Values estimated by a neural network for materials that may not exist (not simulated directly):

* Y<sub>3</sub>AlN<sub>4</sub> (Cm), neutral N vacancy (V<sub>N</sub>), N-rich: ML-r2SCAN formation enthalpy 2.95 eV
* La<sub>4</sub>YNi<sub>11</sub>Sb<sub>2</sub>As<sub>8</sub> (P-6m2): ML-r2SCAN E<sub>form</sub> -0.82 eV atom⁻¹
* Na<sub>2</sub>CeYSe<sub>4</sub> (P2/m): ML-r2SCAN m<sub>e</sub>* 1.20 m_e
* La<sub>3</sub>HfScS<sub>2</sub>O<sub>6</sub> (R-3m): ML-r2SCAN, quasi-harmonic to first order r2SCAN-calculated average linear thermal expansivity at room temperature 9.0 10⁻⁶/K
* Mg<sub>2</sub>CuGe<sub>2</sub>Pt<sub>3</sub> (P6<sub>3</sub>/mmc), (10-12) surface: ML-PBEsol WF 4.36 eV
* AlCu<sub>2</sub>NiBr<sub>6</sub>Cl (P3): ML-r2SCAN+rVV10 (remark: without LO-TO splitting) highest optical phonon frequency at Γ 411 cm⁻¹
* Rb<sub>3</sub>Ca<sub>2</sub>F<sub>5</sub>Cl<sub>2</sub> (Aea2): ML-HSE06 predicted energy band gap 7.18 eV
* HgPuO4 (Cmmm), Hg migration by the vacancy mechanism, charge: 3, path: the easiest: ML-r2SCAN+U on a learned potential's paths migration energy barrier 1.14 eV
* Na2Hg2CdBe3Al2Te10 (C2): ML-DD-RSH-CAM with spin-orbit coupling predicted energy band gap 2.30 eV
* Cs3LaAc2S6 (C2/m): ML-r2SCAN+rVV10 shear elastic modulus 20.7 GPa
* In<sub>x</sub>Al<sub>1−x</sub>As (x = 0.5625)/In<sub>0.6875</sub>Ga<sub>0.3125</sub>As<sub>0.125</sub>Sb<sub>0.875</sub> heterojunction grown on In<sub>0.5625</sub>Al<sub>0.4375</sub>As(001): ML-HSE06 + spin-orbit coupling (remark: this method failed a lab check) conduction-band offset (In<sub>0.6875</sub>Ga<sub>0.3125</sub>As<sub>0.125</sub>Sb<sub>0.875</sub> minus In<sub>0.5625</sub>Al<sub>0.4375</sub>As) 0.04 eV
* MgCdBa<sub>2</sub>Se<sub>4</sub> (I-42m): ML-r2SCAN+rVV10 lattice contribution to the thermal conductivity at room temperature (directional average, single isotope per element, r2SCAN + BTE) 1.32 W/m-K